Machine-learning estimates, not calculations

Within surrogate r2SCAN, Mn migration by the vacancy mechanism in ZrO2 [P21/c] (monoclinic, on Zr's site, paired with a vacancy of Zr, charge -3) is found to have a migration barrier of 2.76 eV.